Neural-network predictions for possibly hypothetical materials (not calculations):

ZnSb2O6(100) (P42/mnm)/InSe(0001) (P-6m2) interface by ML-r2SCAN+rVV10 with HSE06 band edges => E_v(ZnSb2O6) - E_v(InSe) -3.09 eV
Mg24Ni5Pt15Au4 (P-6m2) by ML-r²SCAN => ω_p 4.22 eV
ordered Mg0.5Hg0.5CaS2(102) slab (I-42m), from the bulk band edges by ML-r2SCAN+rVV10 => ionisation energy 5.85 eV
Ba4CoO6 (R-3c) by ML-r²SCAN => formation energy per atom -2.39 eV per atom
PrPt2(111) (Fd-3m) on RbDyO2(0001) (R-3m) by ML-r2SCAN+rVV10 (remark: this method failed a lab check) => work per unit area to separate the interface into two free surfaces 0.43 J m-2
ordered Na0.25K2.75P (Pm-3m) by ML-r2SCAN+rVV10, quasi-harmonic to first order => average linear CTE at room temperature (r2SCAN) 34.6 10⁻⁶/K
NiRh5(131) slab (Cmmm) by an ML model of the study of adsorption in HSE06+D4 (starting from r2SCAN's structures) => E_ads of CO (HSE06+D4) -2.36 eV
InNi8Sn3Pt (I4/mmm) by ML-r²SCAN => compression modulus 165 GPa
glassy Ge33Se21Te46 by ML-r2SCAN+D3 (remark: a learned potential made the glass) => energy of formation -0.01 eV per atom
Mg6Pt2In (C2/m) by ML-r²SCAN => formation energy per atom -0.49 eV per atom
β-silicon nitride-type Si3N4(10−10)/Cr(110) interface by ML-r2SCAN+rVV10 with HSE06 band edges => n-type Schottky barrier 3.24 eV
Ba4BeTe5 (I-4), (103) surface by ML-r2SCAN+rVV10 => ionisation energy 4.35 eV
ZrSe2(0001) (P-3m1)/Ca2GeO4(100) (Pnma) interface by ML-r2SCAN+rVV10 with HSE06 band edges => E_v(ZrSe2) - E_v(Ca2GeO4) 0.34 eV
Li2SrOs2O7 (R3m) by ML-r²SCAN => shear elastic modulus 85 GPa
Nb6VRu5 (Cmmm) by ML-r²SCAN => ω_p 3.70 eV
YAg(110) (Pm-3m) deposited on Al2O3(01-12) (R-3c), coincidence cell 4 by ML-r2SCAN+rVV10 with HSE06 band edges (remark: this method failed a lab check) => n-type Schottky barrier 3.14 eV
Zn3PtPd (Pnma) by ML-r2SCAN+rVV10 => estimated band gap 0.00 eV
Nb12CrAl5C6 (P-62m) by ML-r²SCAN => shear elastic modulus 113 GPa
Na2Pb2WC3O12 (P-1) by ML-r²SCAN => estimated band gap 3.61 eV
monolayer WSi2N4 on Pd(100) by ML-r2SCAN+rVV10 => unrelaxed W_sep 0.71 J m-2
Ti10Mn2Fe3Sn5 (P-4m2) by ML-r²SCAN => ω_p 2.07 eV
VGa2 (I4/mmm) by ML-r²SCAN => compression modulus 112 GPa
SrTlZnBi3SO11 (F-43m) by ML-r2SCAN+rVV10 => shear elastic modulus 37.7 GPa
Ti4FeNiSb4PdRu (I-42d) by ML-r²SCAN => shear elastic modulus 65 GPa
TlCrP2O7 (P21/c) by ML-r2SCAN+U => m_h* 8.3 m_e
NiMgMnF6 (P42nm), at 300 K by ML-r2SCAN+U => lattice thermal conductivity κ_pure of isotopically pure material 8.5 W/(m K)
Cu3Au(111)/1L-MoS2 contact by ML-r2SCAN+rVV10 with HSE06 band edges (remark: this method failed a lab check) => n-type Schottky barrier 0.50 eV
BiHgVO5 (Pm) by ML-r²SCAN => compression modulus 47.6 GPa
Mg2Sc6Ti3Nb13Os16(211) slab (I-4) by ML-r²SCAN => γ_surf 2.74 J m-2
amorphous SiO2/HfO2 stack with an oxide layer whose cations are 50% lead and 50% molybdenum by ML-r²SCAN (remark: a learned potential made the glass; this method failed a lab check; the HfO2 is largely crystalline) => ΔV_th -0.608 V
Sr7Hf(BO3)6 (R-3), V_B center by ML-HSE (remark: further charges may be stable) => transition level ε(+1/0) measured from the VBM 1.57 eV
SrNi2P4 (Fddd) by ML-r²SCAN => shear elastic modulus 55 GPa